Machine-learning estimates, not calculations

We ran ML-predicted r2SCAN+rVV10 on monoclinic alumina(100)/cubic TiPtGe(110) and found that its ideal work of separation is 0.9 J/m2. When R-3m RbLaO2(0001) on Fm-3m SnTe(100) is calculated with ML-predicted r2SCAN+rVV10, the ideal work of separation is 0.2 J/m2. When the C49-type titanium disilicide (010)/lanthanum(001) interface is calculated with ML-predicted r2SCAN+rVV10 (remark: this method has passed no lab check, and failed one on pairs that react), the ideal work of separation is 2.6 J/m2. When cubic Cu3VS4(100)/orthorhombic dicalcium aluminate (110) is calculated with ML-predicted r2SCAN+rVV10, the ideal work of separation is 1.1 J/m2. When cubic Mo3Ga(100)/titanium disilicide (001) [Cmcm] is calculated with ML-predicted r2SCAN+rVV10, the ideal work of separation is 3.6 J/m2. When hexagonal thulium(0001)/tetragonal Ca4As2O(001) is calculated with ML-predicted r2SCAN+rVV10 (remark: this method failed a lab check: work of separation), the ideal work of separation is 1.2 J/m2. When hexagonal AuSn(0001)/cubic ErMg(100) is calculated with ML-predicted r2SCAN+rVV10, the ideal work of separation is 3.3 J/m2. We ran ML-predicted r2SCAN+rVV10 on trigonal platinum ditelluride (0001)/rhombohedral scandium chloride (0001) (remark: this method failed a lab check: work of separation) and found that its ideal work of separation is 0.2 J/m2. When cubic Sc4C3(110)/cubic barium zirconate (110) is calculated with ML-predicted r2SCAN+rVV10, the ideal work of separation is 1.9 J/m2. We ran ML-predicted r2SCAN+rVV10 on Cmce Ga(100) on P3121 Se(10-10) (remark: this method failed a lab check: work of separation) and found that its ideal work of separation is 0.5 J/m2. We ran ML-predicted r2SCAN+rVV10 on cubic YPt3(110)/rhombohedral PdCoO2(01-15) and found that its ideal work of separation is 2.6 J/m2. We ran ML-predicted r2SCAN+rVV10 on the B-ended dimolybdenum boride (001)/lead(111) interface (remark: this method has passed no lab check, and failed one on pairs that react) and found that its ideal work of separation is 1.6 J/m2. When cubic niobium monoxide (100)/tetragonal iron platinum (100) is calculated with ML-predicted r2SCAN+rVV10, the ideal work of separation is 4.1 J/m2. When hexagonal zirconium diboride (0001)/orthorhombic barium germanate (001) is calculated with ML-predicted r2SCAN+rVV10 (remark: this method failed a lab check: work of separation), the ideal work of separation is 1.2 J/m2. When P-3c1 Mg4Nb2O9(0001) on P63/mmc Na3P(0001) is calculated with ML-predicted r2SCAN+rVV10, the ideal work of separation is 1.9 J/m2. We ran ML-predicted r2SCAN+rVV10 on hexagonal Ti2AlN(0001)/cubic ScNiBi(100) (remark: this method failed a lab check: work of separation) and found that its ideal work of separation is 2.9 J/m2. We ran ML-predicted r2SCAN+rVV10 on hafnium oxide (210) [Pca2_1]/hexagonal potassium phosphide (10-10) and found that its ideal work of separation is 1.1 J/m2. We ran ML-predicted r2SCAN+rVV10 on cubic ruthenium monosilicide (100)/cubic lutetium nitride (100) and found that its ideal work of separation is 2.6 J/m2. When hexagonal AuSn(0001)/silica(110) [I-42d] is calculated with ML-predicted r2SCAN+rVV10 (remark: this method failed a lab check: work of separation), the ideal work of separation is 1.1 J/m2. When orthorhombic Sr3Sn2O7(100)/tetragonal copper cadmium tin sulfide (001) is calculated with ML-predicted r2SCAN+rVV10, the ideal work of separation is 0.7 J/m2. We ran ML-predicted r2SCAN+rVV10 on cubic copper(I) chloride (110)/hexagonal manganese telluride (10-12) and found that its ideal work of separation is 0.4 J/m2. When trigonal Li2CeP2(10-11)/tetragonal tin dioxide (100) is calculated with ML-predicted r2SCAN+rVV10, the ideal work of separation is 0.8 J/m2. When cubic PdGa(100)/trigonal tantalum hemicarbide (10-10) is calculated with ML-predicted r2SCAN+rVV10, the ideal work of separation is 4.3 J/m2. When cubic CoGa(111)/orthorhombic nickel monosilicide (001) is calculated with ML-predicted r2SCAN+rVV10, the ideal work of separation is 4 J/m2. When cubic RuGe(110)/rhombohedral gallium fluoride (10-14) is calculated with ML-predicted r2SCAN+rVV10, the ideal work of separation is 0.7 J/m2. When the TaN-ended ε-TaN-type tantalum nitride (0001)/beryllium(0001) interface is calculated with ML-predicted r2SCAN+rVV10 (remark: this method has passed no lab check, and failed one on pairs that react), the ideal work of separation is 1.9 J/m2. When cubic ScNi2(100)/orthorhombic SrSi6N8(100) is calculated with ML-predicted r2SCAN+rVV10 (remark: this method failed a lab check: work of separation), the ideal work of separation is 3.7 J/m2. When tetragonal zirconium trialuminide (001)/hexagonal molybdenum phosphide (0001) is calculated with ML-predicted r2SCAN+rVV10, the ideal work of separation is 4.9 J/m2. When cubic YZn(110)/orthorhombic CaAg(111) is calculated with ML-predicted r2SCAN+rVV10, the ideal work of separation is 1.6 J/m2. When tetragonal indium(001)/cubic vanadium(110) is calculated with ML-predicted r2SCAN+rVV10, the ideal work of separation is 2.6 J/m2. We ran ML-predicted r2SCAN+rVV10 on cubic zirconium dodecaboride (111)/tetragonal ruthenium dioxide (101) and found that its ideal work of separation is 3.8 J/m2. When tetragonal CoPt(100)/rhombohedral HgIn(01-12) is calculated with ML-predicted r2SCAN+rVV10, the ideal work of separation is 2.8 J/m2.